Surrogate-model predictions

When interstitial Co in charge state +3 in HfO2 [P21/c] (monoclinic) is calculated with ML-estimated r2SCAN, the diffusion barrier is 3.69 eV.

When Hf migration by the interstitial mechanism in SiC [P63mc] (4H, charge +2) is calculated with ML-predicted r2SCAN, the kinetic barrier to long-range diffusion is 2.38 eV.

When the +3 state of mobile interstitial Ta in θ-Al2O3 is calculated with estimated r2SCAN, the migration barrier is 1.65 eV.

When interstitial B atoms [+3] in Cu2O [Pn-3m] (cuprite) is calculated with ML-predicted r2SCAN, the migration barrier is 0.9 eV.